MgCu4O10 (space group P1)
functional: ML-DFT (r2SCAN)
C11: 145 GPa

Ni3V2SeO10 (space group P21/c)
functional: ML-DFT (r2SCAN)
C11: 192 GPa